Estimated by a model fitted to DFT

Pm-3n Mo3Ga(100) on Pnma NiSi(011) by ML-r2SCAN+rVV10 -> W_sep 4.09 J/m²
B2 HoRh(110) grown on spinel ZnAl₂S₄(110) by ML-r2SCAN+rVV10 (remark: this method failed a lab check: work of separation) -> W_sep 1.93 J/m²
P-6m2 ZrTe(10-11) on I-4 Ti3Ge(101) by ML-r2SCAN+rVV10 -> W_sep 3 J/m²
β-Mn-type Mo₃Al₂C(110) grown on rhombohedral Pt₂Te₃(0001) by ML-r2SCAN+rVV10 -> W_sep 1.5 J/m²
cubic YPt₃(110) grown on tetragonal Pd₄S(100) by ML-r2SCAN+rVV10 -> W_sep 3.5 J/m²
anti-ThCr2Si2-type La₂BiO₂(101) grown on cubic PtSn₂(111) by ML-r2SCAN+rVV10 -> W_sep 1 J/m²
monoclinic NbTe₂(201̄) grown on α-MoB(001) by ML-r2SCAN+rVV10 -> W_sep 1.48 J/m²
Au(111) on an In₂O₃(112̄0) (corundum structure) substrate by ML-r2SCAN+rVV10 (remark: this method failed a lab check: a work of adhesion's change between two substrates) -> W_sep 0.98 J/m²
L12 Ni₃Si(100) grown on orthorhombic Rb₂PtS₂(001) by ML-r2SCAN+rVV10 (remark: this method failed a lab check: work of separation) -> W_sep 0.63 J/m²
half-Heusler YPtSb(110) grown on hexagonal CdS(112̄0) by ML-r2SCAN+rVV10 -> W_sep 1.13 J/m²
hexagonal Ta₂GaC(0001) grown on orthorhombic SrSn(001) by ML-r2SCAN+rVV10 -> W_sep 2.13 J/m²
orthorhombic CoGe₂(110) grown on fluorite CaF₂(110) by ML-r2SCAN+rVV10 (remark: this method failed a lab check: work of separation) -> W_sep 0.52 J/m²